cubic Pb3CuO4 (P213, no. 198)
functional: ML-HSE06
predicted band gap: 2.82 eV

cubic TaRh3 (Pm-3m, no. 221)
functional: ML-r2SCAN
remark: without LO-TO splitting
highest zone-center phonon: 216 cm-1

tetragonal Ba2IrAgN (P4/mmm, no. 123)
functional: ML-r2SCAN+rVV10
predicted band gap: 0.00 eV

melt-quenched amorphous Sn-La-Zr-O (cation ratio Sn:La:Zr = 77:13:10)
functional: ML-r2SCAN+rVV10
remark: a learned potential made the glass
Young's modulus: 119 GPa

Ba3Ta2O7 (P63/mcm)
functional: ML-r2SCAN
bulk modulus: 128 GPa

AgLa2TaTe2O10 (P-1), (100) surface
functional: ML-r2SCAN
surface energy: 0.43 J/m2

ZrLa2C2 (Fddd)
functional: ML-r2SCAN
shear modulus: 42.1 GPa

hexagonal V2InN (P63/mmc, no. 194), N interstitial migration, path: the easiest
functional: ML-r2SCAN on a learned potential's paths
migration barrier: 1.18 eV

Pm-3m MgAg(110) on Pnnm FeAs2(101)
functional: ML-r2SCAN+rVV10 with HSE06 band edges
remark: this method failed a lab check
electron barrier: 0.79 eV

I4/mcm Co2B(110) on F-43m BN(111)A, fit 3
functional: ML-r2SCAN+rVV10
remark: this method failed a lab check
work of separation: 3.87 J/m²

1L MoS2 in contact with Ta2Se
functional: ML-r2SCAN+rVV10
unrelaxed work of separation: 0.35 J/m²

hexagonal Hf2Sc2Ga4Si3 (P63mc, no. 186), one scandium and one gallium atom with their lattice sites swapped, charge: 0
functional: ML-r2SCAN
energy to exchange two nearby atoms: 2.53 eV